Machine-learning estimates, not calculations

orthorhombic NbB(111) on orthorhombic GeS(100)
functional: ML-estimated r2SCAN+rVV10
remark: this method failed a lab check: work of separation
work of separation per unit area: 1.9 J m⁻²

β-CdUO4(010) on γ-AgI(110)
functional: ML-estimated r2SCAN+rVV10
work of separation per unit area: 0.4 J m⁻²

cubic NiAl(110) on CaCu5-type ThIr5(11-21)
functional: ML-estimated r2SCAN+rVV10
work of separation per unit area: 4 J m⁻²

cubic HoTe(100) on cubic RuSi(100)
functional: ML-estimated r2SCAN+rVV10
remark: this method failed a lab check: work of separation
work of separation per unit area: 2.1 J m⁻²

bcc Ta(111) on CrB-type NiB(111)
functional: ML-estimated r2SCAN+rVV10
work of separation per unit area: 4.9 J m⁻²

I4/mmm Gd2BiO2(101) on Pnma CaH2(001)
functional: ML-estimated r2SCAN+rVV10
remark: this method failed a lab check: work of separation
work of separation per unit area: 0.8 J m⁻²

trigonal BeF2(01-11) on cubic Na2S(110)
functional: ML-estimated r2SCAN+rVV10
work of separation per unit area: 1.3 J m⁻²

orthorhombic IrGe(011) on trigonal CaMg2As2(0001)
functional: ML-estimated r2SCAN+rVV10
remark: this method failed a lab check: work of separation
work of separation per unit area: 1.6 J m⁻²

Cu(001) in contact with LaGaO3(120)
functional: ML-estimated r2SCAN+rVV10
remark: this method failed a lab check: a work of adhesion's change between two substrates
interface separation energy: 1.2 J m⁻²

C15 MgCu2(111) on hexagonal Ta3AlC2(0001)
functional: ML-estimated r2SCAN+rVV10
work of separation per unit area: 4.1 J m⁻²

P6/mmm La10Si8O3(10-10) on Cmcm LaRh(111)
functional: ML-estimated r2SCAN+rVV10
work of separation per unit area: 1.9 J m⁻²

cubic TiC(100) on fcc Co(111)
functional: ML-estimated r2SCAN+rVV10
work of separation per unit area: 3.3 J m⁻²

cubic TaC(100) on cubic AlAs(110)
functional: ML-estimated r2SCAN+rVV10
remark: this method failed a lab check: work of separation
work of separation per unit area: 0.9 J m⁻²

B2 HoRh(110) on cubic Rb2O(110)
functional: ML-estimated r2SCAN+rVV10
remark: this method failed a lab check: work of separation
work of separation per unit area: 1.5 J m⁻²

cubic ScS(100) on tetragonal TiGa3(101)
functional: ML-estimated r2SCAN+rVV10
work of separation per unit area: 1.3 J m⁻²

Pm-3m MgAu(100) on I-4 ZnGa2Te4(001)
functional: ML-estimated r2SCAN+rVV10
remark: this method failed a lab check: work of separation
work of separation per unit area: 1.5 J m⁻²

Zr(0001) in contact with corundum-type In2O3(0001)
functional: ML-estimated r2SCAN+rVV10
remark: this method failed a lab check: a work of adhesion's change between two substrates
interface separation energy: 3.2 J m⁻²

Pa-3 RuTe2(111) on R-3m Bi2Te3(0001)
functional: ML-estimated r2SCAN+rVV10
work of separation per unit area: 0.4 J m⁻²

Nb(110) in contact with Al2SiO5(101)
functional: ML-estimated r2SCAN+rVV10
remark: this method failed a lab check: a work of adhesion's change between two substrates
interface separation energy: 1.6 J m⁻²

TiSi2(010) [Cmcm] on orthorhombic Ca2Sn(001)
functional: ML-estimated r2SCAN+rVV10
remark: this method failed a lab check: work of separation
work of separation per unit area: 1.6 J m⁻²

fcc Pd(111) on orthorhombic Ca2Si(001)
functional: ML-estimated r2SCAN+rVV10
remark: this method failed a lab check: work of separation
work of separation per unit area: 3.1 J m⁻²

hexagonal Zr5Al3C(10-10) on bcc Na(100)
functional: ML-estimated r2SCAN+rVV10
work of separation per unit area: 1.2 J m⁻²

Os(0001) in contact with HfSi(111)
functional: ML-estimated r2SCAN+rVV10
remark: this method has passed no lab check, and failed one on pairs that react
interface separation energy: 4.2 J m⁻²

cubic NaBr(110) on orthorhombic InS(101)
functional: ML-estimated r2SCAN+rVV10
work of separation per unit area: 0.3 J m⁻²